Compound & Symmetry & System & Theory & Remark & Result \\
\hline
(01$\bar{1}$5)-oriented InGeAsSe surface & #160 & - & ML-r2SCAN+rVV10 & - & valence band maximum below the vacuum level 5.15 eV \\
(001)-oriented LiTlO surface & #62 & - & ML-r2SCAN+rVV10 & - & valence band maximum below the vacuum level 4.28 eV \\
BaZr(PO4)2 & P-3 & - & ML-HSE06 & - & estimated bandgap 6.20 eV \\
tetragonal Ti$_5$Se$_4$ (100)/eulytite-type Bi$_4$Ge$_3$O$_{12}$ (110) & - & - & ML-r2SCAN+rVV10 with HSE06 band edges & this method failed a lab check & Schottky barrier Φ$_n$ 1.43 eV \\
SrIn$_2$SnO$_6$ & #146 & - & ML-r2SCAN & - & effective mass of electrons 0.273 m0 \\
Te$_{0.34}$Ge$_{0.33}$Se$_{0.24}$As$_{0.09}$ glass & - & - & ML-r2SCAN+D3 & a learned potential made the glass & ΔE$_f$ -0.01 eV per atom \\
La$_{0.76}$Hf$_{0.17}$Ge$_{0.07}$O$_{1.62}$ glass & - & - & ML-r2SCAN+rVV10 & a learned potential made the glass & mass per unit volume 6.66 g/cc \\
V$_3$O$_2$ & #139 & - & ML-r2SCAN+rVV10 & - & plasma frequency ω$_p$ 3.27 eV \\
La2YScN4 & P2/m & - & ML-HSE06 & - & estimated bandgap 0.65 eV \\
(100)-oriented MnCrGa$_2$IrRu$_3$ surface & #43 & - & ML-r2SCAN & - & work function Φ 4.70 eV \\
tin lanthanum silicon oxynitride glass (Sn$_{0.52}$La$_{0.27}$Si$_{0.21}$O$_{0.837}$N$_{0.685}$) & - & - & ML-r2SCAN with HSE06's shift & a learned potential made the glass; this method failed a lab check & estimated Tauc gap 2.72 eV \\
(101)-oriented Hf$_6$Cu$_3$HgAs$_{12}$Se$_2$ surface & #141 & - & ML-r2SCAN & - & O adsorption energy (r2SCAN) -0.95 eV \\
LiZr$_2$S$_4$ & #227 & - & ML-r2SCAN & - & compression modulus 65 GPa \\
(001)-oriented KSi$_2$O$_5$ surface & #64 & from the bulk band edges & ML-r2SCAN & - & valence band maximum below the vacuum level 5.37 eV \\
(001)-oriented MoReSi surface & #62 & - & ML-r2SCAN & - & work function Φ 4.53 eV \\
orthorhombic MgB$_4$ (100) grown on rhombohedral Sb$_2$Te$_3$ (0001) & - & - & ML-r2SCAN+rVV10 & this method failed a lab check & work of separation 0.49 J/m^2 \\